A fitted model's guesses for known or invented materials (not simulated directly):

When the a-SiO<sub>2</sub>–Ti<sub>3</sub>Si interface is calculated with ML-r2SCAN (remark: a learned potential made the glass), the unrelaxed interfacial separation energy per unit area is 2.31 J/m2.

We ran ML-HSE06 on a learned potential's paths on migration of the sulfur interstitial in cubic ordered CdTe<sub>0.25</sub>S<sub>0.75</sub> (P-43m) (path: the easiest) and found that its activation energy for migration is 0.59 eV.

When the H<sub>i</sub> defect in orthorhombic BaCu<sub>2</sub>Se<sub>2</sub> (Pnma) is calculated with ML-r²SCAN with HSE06 band edges (remark: further charges may be stable), the donor level (+1/0) above E<sub>v</sub> is 0.52 eV.

We ran ML-r²SCAN+rVV10 on a (310) slab of monoclinic CdHg<sub>3</sub>S<sub>2</sub>Te<sub>2</sub> (C2) and found that its work function is 5.09 eV.

When cubic As<sub>26</sub>Ga<sub>27</sub>P (F-43m) is calculated with ML-r2SCAN, the hole effective mass m<sub>h</sub>* is 0.37 m₀.

When La2Sn5 on β-Ga2O3(100) is calculated with ML-r²SCAN with HSE06 band edges (remark: this method failed a lab check), the barrier height Φ<sub>Bn</sub> is 0.27 eV.

When the amorphous SiO<sub>2</sub>/HfO<sub>2</sub> interface modified by an oxide layer of 75 at.% Al and 25 at.% Po on a cation basis is calculated with ML-r2SCAN (remark: a learned potential made the glass; this method failed a lab check; the HfO2 is largely crystalline), the threshold-voltage change (ΔV<sub>TH</sub>) is -0.397 V.

We ran ML-r2SCAN on hexagonal B<sub>10</sub>La<sub>4</sub>Sc<sub>6</sub>Se<sub>3</sub>Te<sub>2</sub> (P-6m2) and found that its predicted band-gap energy is 0.00 eV.

We ran ML-r2SCAN on tetragonal C<sub>5</sub>Cr<sub>6</sub>Ge<sub>2</sub>Ir<sub>2</sub> (P-4) and found that its resistivity ρ at 300 K is 104 μΩ·cm.

We ran ML-r²SCAN+U on a (100) slab of cubic O<sub>6</sub>ReW (Fm-3m) and found that its work function is 6.15 eV.

When monoclinic Be<sub>2</sub>N<sub>6</sub>Si<sub>3</sub>Zn (Cm) is calculated with ML-r2SCAN, the high-frequency dielectric constant ε<sub>∞</sub> is 4.47.

When single-layer PbI<sub>2</sub> supported on Nb(110) is calculated with ML-r²SCAN+rVV10 with HSE06 band edges (remark: this method failed a lab check), the barrier height Φ<sub>Bn</sub> is 1.08 eV.